Neural-network predictions for real and hypothetical materials (not calculations).

amorphous Nb53S47 | ML-r2SCAN (remark: a learned potential made the glass) | DC dielectric constant 19.3
InAs(100) contacted by PtTe | ML-r2SCAN | specific interfacial energy 0.55 J m-2
Rb3NaMg2F9 [P-3m1] | ML-HSE06 | predicted energy band gap 0.00 eV
KTaxNb1−xO3 (x = 0.75)/BaSnO3 heterostructure, coherently strained to (001)-oriented Ba0.5Pb0.5ZrO3 | an ML model of a dielectric-dependent hybrid with spin–orbit coupling (remark: this method failed a lab check) | ΔEc (BaSnO3 relative to KTa0.75Nb0.25O3) -0.70 eV